Surrogate-model predictions

{"formula": "Fm-3m Rb2SnCl6(111) on P-62m CaAgAs(0001)", "xc": "ML-estimated r²SCAN+rVV10", "work of separation W_sep [J/m^2]": 0.87}
{"formula": "cubic ZrO2(110) covered by 1:2 ordered perovskite Ba3MgNb2O9(11-20)", "xc": "ML-estimated r²SCAN+rVV10", "work of separation W_sep [J/m^2]": 1.41}
{"formula": "Fm-3m TbAs(100) on P-3m1 TiS2(0001)", "xc": "ML-estimated r²SCAN+rVV10", "remark": "this method failed a lab check: work of separation", "work of separation W_sep [J/m^2]": 0.83}
{"formula": "cubic InP(110) covered by cubic HfN(100)", "xc": "ML-estimated r²SCAN+rVV10", "remark": "this method failed a lab check: work of separation", "work of separation W_sep [J/m^2]": 1.35}
{"formula": "cubic YH2(111) covered by AlB2-type ThNi2(0001)", "xc": "ML-estimated r²SCAN+rVV10", "work of separation W_sep [J/m^2]": 2.68}
{"formula": "tetragonal Nb3B2(100) covered by tetragonal Ta3B2(100)", "xc": "ML-estimated r²SCAN+rVV10", "work of separation W_sep [J/m^2]": 8.09}
{"formula": "α-Co2Si(100) covered by orthorhombic HfSi(210)", "xc": "ML-estimated r²SCAN+rVV10", "work of separation W_sep [J/m^2]": 4.12}
{"formula": "α-GaF3(01-12) covered by tetragonal Ta2Si(101)", "xc": "ML-estimated r²SCAN+rVV10", "remark": "this method failed a lab check: work of separation", "work of separation W_sep [J/m^2]": 1.33}
{"formula": "P-4m2 Si3Ge(112) [diamond structure (110)] on Fm-3m CdF2(110)", "xc": "ML-estimated r²SCAN+rVV10", "work of separation W_sep [J/m^2]": 2.04}
{"formula": "cubic Rb2TeCl6(110) covered by cubic pyrochlore Ca2Ta2O7(110)", "xc": "ML-estimated r²SCAN+rVV10", "work of separation W_sep [J/m^2]": 0.5}
{"formula": "orthorhombic CsCuO(100) covered by tetragonal Nb5Si3(100)", "xc": "ML-estimated r²SCAN+rVV10", "remark": "this method failed a lab check: work of separation", "work of separation W_sep [J/m^2]": 1.81}
{"formula": "antifluorite Na2O(111) covered by cubic CuCl(111)A", "xc": "ML-estimated r²SCAN+rVV10", "work of separation W_sep [J/m^2]": 0.32}
{"formula": "orthorhombic Ni2Si(001) covered by cubic ScAl3(111)", "xc": "ML-estimated r²SCAN+rVV10", "work of separation W_sep [J/m^2]": 3.24}
{"formula": "CsCl-type ErMg(110) covered by cubic LaRu2(110)", "xc": "ML-estimated r²SCAN+rVV10", "work of separation W_sep [J/m^2]": 3.25}
{"formula": "Pm-3m HfRu(110) on P63/mcm Zr5Ge3(10-10)", "xc": "ML-estimated r²SCAN+rVV10", "work of separation W_sep [J/m^2]": 4.09}
{"formula": "bct In(001) covered by hexagonal Tc(0001)", "xc": "ML-estimated r²SCAN+rVV10", "work of separation W_sep [J/m^2]": 2.69}